A fitted model's guesses for real and hypothetical materials (not simulated directly):

With ML-r2SCAN, we obtain for Si0.43Mg0.31La0.14Al0.12O1.56 glass (remark: a learned potential made the glass) a predicted E_gap (incl. tail states) of 4.33 eV.
With ML-r2SCAN+rVV10, we obtain for Sr3Ge9Al4As10 [Pm-3] a bulk modulus of 62 GPa.
With ML-r2SCAN, we obtain for the point defect V(Nb)^× in Nb13In2 [P-1] (Nb-rich) a ΔE_f of 2.06 eV.
Calculations on Ag3ScS3 [R3c] with ML-r2SCAN yield a high-frequency dielectric constant ε_∞ of 7.80.
Calculations on the (001) facet of CeAlZnFe2 [I4/mmm] with ML-RPBE yield a RPBE-calculated nitrogen adsorption energy ΔE_N* of -1.55 eV.
With ML-r2SCAN with HSE06 band edges, we obtain for the point defect Zn(Se) in ZnBeSe2 [Cm] (remark: further charges may be stable) an acceptor level (0/−) above E_v of 2.35 eV.
Calculations on AgSn2Sb3Cl14 [C2/m] with ML-r2SCAN+rVV10 yield an average electron effective mass of 1.06 m_e.
With ML-r2SCAN+rVV10, we obtain for Si0.61Hf0.39O2 glass (remark: a learned potential made the glass) a mass density of 4.70 g cm⁻³.